Machine-learning estimates, not calculations

According to ML-estimated r2SCAN+rVV10, orthorhombic PbCl2(100) on top of cubic CdSe(100) has an ideal work of separation (W_sep) of 0.5 J/m^2. At the ML-estimated r2SCAN+rVV10 level, Fm-3m Cu(111) on I4/mcm Pt3Ge(101) shows an ideal work of separation (W_sep) of 3.2 J/m^2.